Surrogate-model predictions

Compound & Symmetry & System & Theory & Remark & Result \\
\hline
c-Si & - & B on Si's site next to Mg on Si's site & ML-predicted HSE06 & shallow levels aren't counted & position of the -1/-2 level above the VBM 0.89 eV \\
bulk 2H-MoS2 & - & F on S's site next to Re on Mo's site & ML-estimated HSE06 & shallow levels aren't counted & position of the +1/0 level above the VBM 0.53 eV \\
baddeleyite-type HfO2 & - & Mg on Hf's site next to interstitial O & ML-HSE06 & shallow levels aren't counted & thermodynamic 0/-2 level above the valence band 1.73 eV \\
wurtzite ZnO & - & Ta substituting for Zn with one Cu atom in place of a host Zn atom as its nearest neighbour & ML-HSE06 & shallow levels aren't counted & thermodynamic +1/0 level above the valence band 2.51 eV \\
beta-Si3N4 & P63/m & vacant Si site beside a Na_Si substitution & ML-estimated HSE06 & shallow levels aren't counted & -6/-7 level relative to the VBM 4.3 eV \\
hafnon, HfSiO4 & - & nearest-neighbor pair of a Se atom occupying an O site and substitutional Ag on the Hf sublattice & ML-HSE06 & shallow levels aren't counted & thermodynamic +4/+3 level above the valence band 0.3 eV \\
zinc-blende GaAs & F-43m & extra, interstitial C atom beside substitutional Si on the Ga sublattice & ML-estimated HSE06 & shallow levels aren't counted & ε(+1/0) − E_V 0.68 eV \\
bixbyite Sc2O3 & - & Ge-on-Sc substitution next to S on the O sublattice & estimated HSE06 & shallow levels aren't counted & +3/+1 ionization level above the VBM 1.65 eV \\
4H-SiC & - & complex of the Sr-on-Si substitution and Si substituting for C at nearest-neighbour separation & ML-predicted HSE06 & shallow levels aren't counted & location of ε(0/-1) above the valence band edge 1.77 eV \\
hexagonal La2O3 & P-3m1 & Mn on La's site next to Mo on La's site & ML-estimated HSE06 & shallow levels aren't counted & +4/+3 thermodynamic level (from VBM) 1.24 eV \\
wurtzite AlN & - & Be_Al substitution next to a P_Al substitution & ML-HSE06 & shallow levels aren't counted & thermodynamic charge transition level (+1/-1) from the valence band 4.4 eV \\
alpha-quartz SiO2 & - & As_Si-Li_i pair & surrogate HSE06 & shallow levels aren't counted & transition level above valence band (+2/+1) 2.83 eV \\